# ML estimates for known or invented materials (not first-principles results)

Ca<sub>2</sub>LaScGa<sub>9</sub>Rh (P6/mmm) by ML-r2SCAN => C12 49 GPa
SrNi<sub>3</sub>B (Imma) by ML-r2SCAN => lightness (L*) 79.6
Rb8ThMo6O24 (C2/c) by ML-r2SCAN => density-of-states mass m<sub>d</sub>* for holes 16.0 m_0
Ti<sub>3</sub>SbZn<sub>4</sub> (P-6m2) by ML-r2SCAN => volume per atom 16.2 Å3/atom